Estimated by a model fitted to DFT

formula, symmetry, system, theory, fixed-charge binding energy (q = +1) [eV]
BN, F-43m, Mg-on-B substitution and a vacant N site side by side, ML-estimated HSE06, 3.79